Estimated by a model fitted to DFT

* Fm-3m Ir2P(111) on F-43m GaAs(111)A: estimated r²SCAN+rVV10 (remark: this method failed a lab check: work of separation) work of interfacial separation 2.34 J/m^2
* La(001) on C-ended W2C(110) (ζ-Fe2N structure): estimated r²SCAN+rVV10 (remark: this method has passed no lab check, and failed one on pairs that react) work of separation (WoS) 3.21 J/m^2
* PtSe₂ (0001) on top of Bi₂GeTe₄ (0001): estimated r²SCAN+rVV10 (remark: this method failed a lab check: work of separation) work of interfacial separation 0.29 J/m^2
* I-42d CuInSe2(110) on P63/mmc CaIn2P2(10-10): estimated r²SCAN+rVV10 work of interfacial separation 0.49 J/m^2